Os on α-Ga2O3(0001) by ML-r²SCAN -> interface energy 3.2 J/m²
F solute in Cu at 900 K by ML-r²SCAN -> free energy of segregation to grain boundaries -0.9 eV
AlRhSe3 [Pnma, #62] by ML-r2SCAN+rVV10 -> mean lattice thermal conductivity with one isotope of each element at 300 K by the Boltzmann equation in r2SCAN 15 W/(m K)
amorphous 60Ta2O5-31Nb2O5-9La2O3 (mol%) by ML-r²SCAN (remark: a learned potential made the glass) -> static dielectric constant 20